README: all listed values are machine-learned estimates of what the stated method would give and should not be cited as calculations or measurements. Some random noise has been added.

Within the ML-r²SCAN approximation, the dopant segregation energy for the carbon-on-Si substitution at an interface site in the CuAl/silicon(111) stack (remark: an idealized interface) takes the value 0.1 eV.
For rhenium substituting for Mo and the S vacancy on neighbouring sites in monolayer molybdenum disulfide (remark: all defects neutral), ML-HSE06 gives the binding energy as 1.3 eV.
For iridium(111)/niobium pentoxide (110) with sulfur at a coverage of 0.33 ML between film and substrate (remark: not checked against measurements), ML-r²SCAN gives the relaxed work of separation (impurity left on the energetically preferred surface) as about 0.1 J/m2.
[ML-r²SCAN] The work of adhesion (energy per area to part the interface into relaxed surfaces, leaving the impurity where the energy is lower) for divanadium carbide (110) coated with titanium nitride (001), with an amount of hydrogen equivalent to 1/2 ML at the boundary (remark: not checked against measurements) is about 1.3 J/m2.
The table lists the ML-HSE06 binding energy (positive if they attract) (between neutral defects) for a vacancy of Si next to Zn on Si's site in 3C-SiC (F-43m) as about 0.64 eV.
At the ML-r²SCAN level, the segregation energy (final minus initial energy as the dopant leaves the semiconductor interior for the best interface site) for the V₃Ge/silicon(111) interface with a substitutional antimony atom (remark: an idealized interface) is about -0.43 eV.
The ML-r²SCAN value of the work of separation for the silver(111)/lanthanum gallate (010) junction incorporating 1/2 ML of boron (remark: not checked against measurements) is 0.55 J/m2.
The ML-HSE06 complex binding energy for neutral defects (> 0 is attractive) for the vacancy-N pair (V_P–N_P) in zinc-blende GaP (F4̄3m) is about 0.4 eV.
The table lists the ML-HSE06 binding energy (positive if they attract) (between neutral defects) for a defect pair of O incorporated on the Te sublattice and an interstitial C atom (O_Te–C_i) in cubic cadmium telluride as 2.9 eV.
At the ML-r²SCAN level, the bulk-to-interface segregation energy for the zinc interstitial placed at the Ta₅B₆-on-silicon(110) interface (remark: an idealized interface) is -2.3 eV.
If ML-r2SCAN+rVV10 is used for the iridium(111)/ruthenium dioxide (110) stack with 7.7 atoms/nm² of titanium between the layers (remark: this method has passed no lab check, and failed one on pairs that react), the resulting relaxed separation work (lower of the values for leaving the impurity on the film or on the substrate) is 3.5 J/m2.
For the binding energy of the complex (energy cost of separating the pair) for neutral pair from neutral constituents of a substitutional platinum dopant complexed with the vanadium interstitial in diamond cubic Si (Fd3̄m), ML-HSE06 yields 2.1 eV.
The ML-HSE06 number for the binding energy (positive if they attract) (between neutral defects) of a defect pair of a substitutional zinc impurity and a substitutional selenium impurity in α-Ge is 2.23 eV.
The relaxed separation work obtained with ML-r²SCAN for the osmium(0001)/ε-TaN-type tantalum nitride (101̄1) boundary decorated with sulfur at a dose of 9.0e14 cm^-2 (remark: not checked against measurements) is 1.3 J/m2.
For germanium on a host lattice site in the interfacial region of a-Ga₀.₇La₀.₃O₁.₅/silicon(001) (remark: an idealized interface; a learned potential made the glass), the segregation energy per atom (most stable interface position minus a position inside the semiconductor) at the ML-r²SCAN level of theory is -0.32 eV.
With ML-r²SCAN, the relaxed separation energy per unit area for the interface between ruthenium(0001) and lanthanum oxyorthosilicate (1̄01) containing aluminum at 0.45 monolayer coverage (remark: not checked against measurements) is 0.7 J/m2.
